Learned estimates of DFT results (not first-principles results):

When the (0001) face of rhombohedral lithium magnesium chloride (LiMgCl₃) (space group R-3) is calculated with ML-r²SCAN+rVV10, the ionization potential (IP) is 8.36 eV.
When P-3m1 La2O2S(0001) on Fm-3m K2O(111) is calculated with ML-r²SCAN+rVV10 (remark: this method failed a lab check), the W_sep is 0.34 J m-2.